- Ru₂La₂Si₃ [#12]: ML-r²SCAN states at Fermi level 0.529 per eV per atom